Estimates, from a fitted model

# ML-estimated out-of-plane lattice constant [Å]; ML-estimated Debye temperature [K]
rhombohedral Mn$_{1.75}$Co$_{1.25}$TeO$_6$ (No. 148): 11.88 438
tetragonal Ba$_{0.32}$Sr$_{0.68}$Nb$_2$O$_6$ (No. 100): 9.82 447
hexagonal Co$_6$Sn$_6$Y (No. 191): 7.98 383
tetragonal Lu$_{0.68}$Sm$_{0.32}$SbO$_4$ (No. 141): 8.36 393
rhombohedral Sc$_{0.9}$Y$_{0.1}$TlTe$_2$ (No. 166): 24.62 175
rhombohedral BF$_2$KMg$_2$O$_3$ (No. 155): 24.05 473
hexagonal Cu$_{10}$Ge$_3$ (No. 176): 4.476 334
P63/mmc Dy10.19Cd2.81Ir: 8.37 194